Surrogate-model predictions

According to surrogate r²SCAN+rVV10, Hf(10-10) grown on Ca4Sb2O(001) (remark: this method failed a lab check: work of separation) has a separation work of 1.5 J m-2.

According to surrogate r²SCAN+rVV10, Pd16S7(110) grown on CuAl(11-2) has a separation work of 3.28 J m-2.

According to surrogate r²SCAN+rVV10, the AgMg(110)–Si-terminated La2SiO5(010) interface (remark: this method failed a lab check: a work of adhesion's change between two substrates) has an ideal work of separation (W_sep) of 0.83 J m-2.

At the surrogate r²SCAN+rVV10 level, Ni3C(11-23) grown on RuP2(010) (remark: this method failed a lab check: work of separation) shows a separation work of 3.33 J m-2.

According to surrogate r²SCAN+rVV10, Ta2Se(001) grown on Ta2AlC(0001) has a separation work of 1.85 J m-2.

According to surrogate r²SCAN+rVV10, Nb3Pt(100) grown on ZrN(100) has a separation work of 3.07 J m-2.

At the surrogate r²SCAN+rVV10 level, Al(111) grown on Y2BiO2(001) shows a separation work of 2.13 J m-2.

At the surrogate r²SCAN+rVV10 level, P42/mnm Ti2N(111) on R-3c Ni3C(10-14) shows a separation work of 4.47 J m-2.